At the ML-r2SCANh, of the electrons alone, at long wavelengths level, RuSn$_3$Ti$_{16}$O$_{40}$ (P1) shows a birefringence of 0.15.
At the ML-r2SCAN+rVV10 level, Li (110) on ReO$_3$ (110) shows an interface spacing of 0.9 Å.
According to ML-r2SCAN, Mg2RhAu (I4/mmm) has a N(E$_F$) including spin-orbit coupling of 0.27 per eV per atom.
According to ML-r2SCAN+rVV10 and r2SCAN, Mn$_2$SBr$_2$ (R3m) has a hole polaron effective mass of 2.4 mₑ.